Formula, Symmetry, Case, Functional, Remark, Result
Li3BiS3, P-31m, -, ML-r²SCAN, without LO-TO splitting, highest phonon wavenumber at q = 0 (without LO–TO splitting) 393 1/cm
In1 Pd1 Pt1, "C2/m, no. 12", -, ML-r²SCAN, -, compression modulus 167 GPa
As4 Ba5 Zn1, "Ibca, no. 73", -, ML-r2SCAN+rVV10, -, predicted bandgap energy 0.74 eV
CuScS2, P3m1, "Li on Sc's site, in the growth that favours it most", ML-r2SCAN with HSE06 band edges, further charges may be stable, formation energy (E_F = E_g/2) 0.02 eV
Ge4 La1 Li4 Y2, "P-3m1, no. 164", -, ML-r²SCAN, -, predicted bandgap energy 0.00 eV
Cs1 Pd5, "P6/mmm, no. 191", -, ML-r²SCAN, -, compression modulus 81 GPa
Zn2In3, Fmmm, -, ML-r²SCAN, -, predicted bandgap energy 0.00 eV
(110)-oriented Nb4 Sb3 surface, "I4/mmm, no. 139", -, ML-DFT-LDA, -, surface energy σ 1.03 J/m2
Au1 Na1 O2, "I4₁/amd, no. 141", -, ML-r2SCAN+rVV10, -, modulus of rigidity (G) 30.0 GPa
PtSi(100) contact on Mg₂Sn(111), -, -, ML-r2SCAN+rVV10 with HSE06 band edges, this method failed a lab check, Schottky barrier height for electrons 0.11 eV
P4132 Ta3Al2C(100) on F-43m CdS(100), -, -, ML-r2SCAN+rVV10 with HSE06 band edges, this method failed a lab check, Schottky barrier height for electrons 0.40 eV
"GaSb–In₀.₁₈₇₅Al₀.₈₁₂₅As₀.₂₅Sb₀.₇₅ heterointerface, coherently strained to (001)-oriented ZnTe", -, -, ML-HSE06 + spin-orbit coupling, this method failed a lab check, hole barrier from the first layer into the second layer 0.47 eV
Mg2Mn3Fe2Si3O16, P21/c, -, ML-HSE, -, predicted bandgap energy 2.55 eV
norrishite (KLiMn₂Si₄O₁₂), -, -, ML-HSE, -, high-frequency dielectric constant 2.83
Ge2 La2 Sr3 Te4, "R3m, no. 160", -, ML-r2SCAN+rVV10, -, predicted bandgap energy 0.00 eV
ZrSn2O6, P1, -, ML-HSE, -, predicted bandgap energy 3.85 eV
Co1 Se4 Sn3, "P-43m, no. 215", "Co–Sn exchange defect, charge: 0", ML-r²SCAN, -, energy required to interchange two atoms on nearby lattice sites 1.13 eV
GaAs(110) covered by Ir(110), -, -, ML-r2SCAN+rVV10, this method failed a lab check, work of separation per unit area 3.47 J/m2
As2 Ga3 La4 Pt11, "P2/m, no. 10", -, ML-r²SCAN, -, modulus of rigidity (G) 49 GPa
C10H10N4S, P-1, -, ML-r²SCAN, -, compression modulus 10.8 GPa
(0001)-oriented Ga6 Ge4 O15 surface, "P3, no. 143", from the bulk band edges, ML-HSE, -, IP 6.63 eV
Na(110) on Y2Si2O7(110) (thortveitite structure), -, -, ML-r2SCAN+rVV10 with HSE06 band edges, -, Schottky barrier height for electrons 1.31 eV
a-Ca₀.₅₇Si₀.₃₁La₀.₁₂Ox, -, -, ML-r²SCAN, a learned potential made the glass, total dielectric constant (electronic + ionic) 12.3
Hg0.3125Cd0.6875Te/Hg0.25Cd0.75Te on InSb(110), -, -, ML-HSE06 + spin-orbit coupling, this method failed a lab check, electron barrier from the first layer into the second layer 0.09 eV